Surrogate-model predictions

formula; method; remark; ideal work of separation [J/m^2]
tetragonal yttrium disilicide (103)/rhombohedral nickel subsulfide (21-31) stack; surrogate r2SCAN+rVV10; -; 1.4
D0a Cu3Al(100)/tetragonal Ba2TiSi2O8(100) stack; surrogate r2SCAN+rVV10; this method failed a lab check: work of separation; 0.83
cubic yttrium nitride (100)/layered perovskite Ca3Ti2O7(100) stack; surrogate r2SCAN+rVV10; -; 0.86
delafossite PtCoO2(0001)/hexagonal tungsten carbide (11-20) stack; surrogate r2SCAN+rVV10; -; 6.36
calcium(111)/lanthanum scandate (001); surrogate r2SCAN+rVV10; this method failed a lab check: a work of adhesion's change between two substrates; 1.16
copper(001)/lanthanum phosphate (010); surrogate r2SCAN+rVV10; this method failed a lab check: a work of adhesion's change between two substrates; 0.67
Pbca PdS2(001) on R-3m NaYS2(10-14); surrogate r2SCAN+rVV10; -; 0.58
P4/mcc TaTe4(100) on Pn-3m SiC2N4(100); surrogate r2SCAN+rVV10; this method failed a lab check: work of separation; 0.63
CuPd(110)/N-terminated tungsten carbide-type tantalum nitride (10−12); surrogate r2SCAN+rVV10; this method has passed no lab check, and failed one on pairs that react; 2.14
cubic yttrium dihydride (111)/cubic ytterbium(111) stack; surrogate r2SCAN+rVV10; -; 1.62
cubic copper niobium selenide (100)/orthorhombic strontium hafnate (101) stack; surrogate r2SCAN+rVV10; -; 1.04
hexagonal close-packed lutetium(10-10)/titanium dioxide (101) (I4_1/amd) stack; surrogate r2SCAN+rVV10; this method failed a lab check: work of separation; 2.93
orthorhombic SrSi6N8(100)/tetragonal tellurium dioxide (101) stack; surrogate r2SCAN+rVV10; -; 1.91
cubic strontium fluoride (111)/cubic gallium antimonide (110) stack; surrogate r2SCAN+rVV10; -; 0.26
tetragonal tungsten disilicide (001)/cubic PtAl(110) stack; surrogate r2SCAN+rVV10; -; 3.34
hexagonal Ti3Se4(10-10)/trigonal Li2CeP2(0001) stack; surrogate r2SCAN+rVV10; this method failed a lab check: work of separation; 1
hexagonal scandium diboride (11-20)/tetragonal titanium aluminide (110) stack; surrogate r2SCAN+rVV10; -; 3.43
α-W(110)/orthorhombic gadolinium scandate (100) stack; surrogate r2SCAN+rVV10; this method failed a lab check: work of separation; 2.41
tetragonal niobium arsenide (001)/cubic cobalt monosilicide (100) stack; surrogate r2SCAN+rVV10; -; 4.15
zinc(0001)/tantalum disilicide (10−11); surrogate r2SCAN+rVV10; this method has passed no lab check, and failed one on pairs that react; 2.13
tetragonal Ta4N5(100)/tetragonal boron arsenate (100) stack; surrogate r2SCAN+rVV10; this method failed a lab check: work of separation; 3.33
orthorhombic palladium monogermanide (011)/α-Ta(110) stack; surrogate r2SCAN+rVV10; -; 3.51
cubic scandium antimonide (100)/body-centered cubic vanadium(110) stack; surrogate r2SCAN+rVV10; -; 2.82
cubic ZrRu(110)/α-Ta(111) stack; surrogate r2SCAN+rVV10; -; 3.98
cubic iron rhodium (110)/cubic LaNi2(110) stack; surrogate r2SCAN+rVV10; -; 3.32
B2 TbZn(110)/monoclinic indium tantalate (010) stack; surrogate r2SCAN+rVV10; this method failed a lab check: work of separation; 2.32
P4/mmm PdHg(110) on P63/mmc LaSeF(0001); surrogate r2SCAN+rVV10; this method failed a lab check: work of separation; 0.95
P63/mmc Mg(0001) on P-6m2 LiPd(10-10); surrogate r2SCAN+rVV10; -; 2.83
hexagonal Ru7B3(0001)/trigonal Ag2BaS2(0001) stack; surrogate r2SCAN+rVV10; this method failed a lab check: work of separation; 2.21
tetragonal CuBSe2(110)/orthorhombic SrSi6N8(100) stack; surrogate r2SCAN+rVV10; -; 0.68
cubic scandium trialuminide (100)/cubic zirconium nitride (100) stack; surrogate r2SCAN+rVV10; -; 1.76
tetragonal Zr2Ni(211)/orthorhombic Fe3Al2Si4(001) stack; surrogate r2SCAN+rVV10; -; 4.4